cubic V(110)/tetragonal GeO<sub>2</sub>(110), lattice match 2 | ML-r2SCAN+rVV10 with HSE06 band edges (remark: this method failed a lab check) | φ<sub>Bn</sub> 0.12 eV